Surrogate-model predictions

crystal, symmetry, case, method, "binding energy (Lu_Hf^{-} + O_i^{0} -> (Lu_Hf–O_i)^{-}, positive means attraction) [eV]"
monoclinic HfO2, P2_1/c, Lu–O defect pair (Lu_Hf–O_i), ML-HSE06, 0.3